Ta6NbRu5 in #71 / ML-DFT-r2SCAN / ε1 at 633 nm: 8.3